In place of calculations or measurements, all entries below give a machine-learned model's estimate of what the named method would yield. Some random noise has been added.

Going by estimated r2SCAN+rVV10, the relaxed work of separation (cost per unit area of detaching the film, with the impurity on the more favourable face) for YOF(0001) (rhombohedral oxyfluoride structure) covered first with a sheet density of 2.7e14 B atoms per cm² and then with Cu(001) (remark: this method failed a lab check: a work of adhesion's change between two substrates) should be 0.45 J/m².
We report the estimated r2SCAN+rVV10 relaxed interfacial work of separation for Ta(110) on Ti-ended Ti5Si3(0001) (Mn5Si3 structure) with F impurities at 7.0e14 cm⁻² trapped beneath the film (remark: this method has passed no lab check, and failed one on pairs that react) as about 1.49 J/m2.
System: Ru(0001) bonded to O-ended delafossite-type PdCoO2(0001) with 4.2e14 C atoms per square centimetre in between (remark: not checked against measurements); functional: estimated r2SCAN; relaxed separation work: about 2.5 J/m2.
Next is an interface holding 2.3e14 atoms/cm² of Zr between W(110) and Sr-ended cubic perovskite-type SrVO3(001) (remark: this method has passed no lab check, and failed one on pairs that react), where estimated r2SCAN+rVV10 puts the relaxed separation work at 1.2 J/m2.
This section concerns a layer of In(101) on a substrate of LiF(110) (rock salt structure) with Ti at a dose of 6.7e14 cm^-2 sandwiched between them (remark: not checked against measurements), whose separation energy per unit area (after relaxation, impurity kept on the side that minimizes the energy) in estimated r2SCAN is 1.0 J/m2.
For Tl(0001) deposited over 10.5 O atoms per square nanometre on anti-rutile-type Ti2N(110) (remark: not checked against measurements), the relaxed interfacial work of separation expected from estimated r2SCAN is 0.25 J/m².
